# A fitted model's guesses for materials that may not exist

the MgAl2Se4 bilayer was studied in ML-r2SCAN+rVV10 (remark: this method failed a lab check), where its work of separation W_sep equals 0.234 J/m^2.